Machine-learning estimates, not calculations

Task: estimate the ML-predicted r2SCAN+rVV10 result for cubic scandium fluoride (100) with a tetragonal zirconium silicon sulfide (001) overlayer (remark: this method failed a lab check: work of separation).
Answer: W_sep 0.61 J/m2

Task: estimate the ML-predicted r2SCAN+rVV10 result for cubic lanthanum zirconate (110) with a cubic LaRu2(110) overlayer (remark: this method failed a lab check: work of separation).
Answer: W_sep 1.32 J/m2

Q: What does ML-predicted r2SCAN+rVV10 give for tetragonal K2MgH4(001) with a cubic cadmium fluoride (110) overlayer?
A: The W_sep is 0.78 J/m2.

Task: estimate the ML-predicted r2SCAN+rVV10 result for orthorhombic barium carbonate (001) with a trigonal magnesium iodide (0001) overlayer.
Answer: W_sep 0.21 J/m2

Q: What does ML-predicted r2SCAN+rVV10 give for rhombohedral antimony triiodide (01-12) with a cubic strontium titanate (100) overlayer?
A: The W_sep is 0.44 J/m2.

Q: What does ML-predicted r2SCAN+rVV10 give for cubic cobalt monosilicide (110) with an orthorhombic tungsten ditelluride (001) overlayer?
A: The W_sep is 0.62 J/m2.

Task: estimate the ML-predicted r2SCAN+rVV10 result for orthorhombic bismuth tantalate (010) with an orthorhombic tantalum(V) nitride (001) overlayer.
Answer: W_sep 1.5 J/m2

Q: What does ML-predicted r2SCAN+rVV10 give for tetragonal ditantalum boride (001) with a cubic platinum(100) overlayer?
A: The W_sep is 6.66 J/m2.